Estimates, from a fitted model

Columns: ML-estimated Debye temperature [K]; ML-estimated volume per atom [Å³/atom]; ML-estimated temperature of fusion [K]
Lu0.26Cr1.74O3 = 622, 9.9, 2425
VCoGa3 = 371, 14.1, 1153
Li6FeBr8 = 225, 22, 731
Ba2Cu2Co(SeO)2 = 225, 18.4, 1461
Sr3Ti4Cd2Fe2O15 = 462, 12.0, 1673
orthorhombic HfIrAs (Pnma, orthorhombic) = 289, 16.4, 2207
Nb0.53Ta0.47S2 = 270, 19.4, 1600
LaCu2As2 = 282, 18.8, 1484
Tl0.4Rb0.6F = 167, 23, 758
Te2Al3B = 299, 23, 1259
Li3Zn4Cd2SbS10 = 291, 21, 1233
Ga20TeBr4 = 227, 23, 632
Ba2GaReO6 = 402, 13.2, 1849
MoPdO4 = 271, 13.6, 1184
KZnN = 365, 17.2, 1117
Al5Fe = 500, 15.1, 1148
MgSi (Pnma) = 510, 19.2, 1171
Cr0.88Fe0.12 = 574, 12.0, 1815
EuPd2Zn2 = 213, 19.2, 1169
Na0.6Ca0.4Fe3Ru4O12 = 524, 10.4, 1506
rhombohedral W4Re2Te8 (R-3, rhombohedral) = 148, 25, 1427
V0.95Re0.05Sb2 (I4/mcm) = 252, 20, 1260
Mg3Tl2O6 = 388, 12.0, 1625
HfAs2 = 347, 18.5, 1833
LaGa2Fe = 257, 19.7, 1286
LaNiGa3 = 304, 18.7, 1336
SrCu3Ru4O12 = 495, 10.4, 1524
Co0.3Fe0.7Si2Y = 467, 16.2, 1631
Ho3B7Fe = 611, 11.3, 2343
Sr2NiTe0.06W0.94O6 = 414, 12.2, 2172
YbTlGa4 = 201, 21, 842
W3Pt0.1Cu0.9 = 335, 15.0, 2308